Surrogate-model predictions

Ti2AlC(0001) with a Ni3Si(111) overlayer; estimated r2SCAN+rVV10; work of separation (WoS) 5.04 J/m²
Fm-3m YH2(110) on P4/mmm TiAl(101); estimated r2SCAN+rVV10; work of separation (WoS) 2.09 J/m²
ZnV2O6(10-1) with a La2Pd2O5(110) overlayer; estimated r2SCAN+rVV10; work of separation (WoS) 1.12 J/m²
Y3Ge4(001) with a TiN(100) overlayer; estimated r2SCAN+rVV10; work of separation (WoS) 1.14 J/m²
CaF2(110) with a MgAg(110) overlayer; estimated r2SCAN+rVV10 (remark: this method failed a lab check: work of separation); work of separation (WoS) 0.7 J/m²
R-3m KNdTe2(10-11) on P-3m1 Mg3Sb2(01-11); estimated r2SCAN+rVV10; work of separation (WoS) 0.68 J/m²
Nb3Pt(111) with a Tm(0001) overlayer; estimated r2SCAN+rVV10; work of separation (WoS) 3.73 J/m²
CdTe(100) with a Hf(0001) overlayer; estimated r2SCAN+rVV10 (remark: this method failed a lab check: work of separation); work of separation (WoS) 1.97 J/m²
AgMg(110) coating on Ta2O5(110); estimated r2SCAN+rVV10 (remark: this method failed a lab check: a work of adhesion's change between two substrates); interfacial cleavage energy 1.32 J/m²
ZrIr3(100) with a LaMg(111) overlayer; estimated r2SCAN+rVV10; work of separation (WoS) 3.98 J/m²
R-3m Bi(01-12) on P-4m2 AlGaAs2(100) [zincblende (110)]; estimated r2SCAN+rVV10 (remark: this method failed a lab check: work of separation); work of separation (WoS) 0.74 J/m²
Rb2PtS2(011) with an YH2(111) overlayer; estimated r2SCAN+rVV10 (remark: this method failed a lab check: work of separation); work of separation (WoS) 0.47 J/m²
Zr(0001) with a tetragonal MoO2(101) overlayer; estimated r2SCAN+rVV10; work of separation (WoS) 4.42 J/m²
Bi2Te2S(0001) with a CuAu3(111) overlayer; estimated r2SCAN+rVV10 (remark: this method failed a lab check: work of separation); work of separation (WoS) 0.73 J/m²
AlF3(10-11) with a TaN(11-20) (P-6m2) overlayer; estimated r2SCAN+rVV10 (remark: this method failed a lab check: work of separation); work of separation (WoS) 1.58 J/m²
Ni3Sn4(100) with a Cr3C(011) overlayer; estimated r2SCAN+rVV10; work of separation (WoS) 4.05 J/m²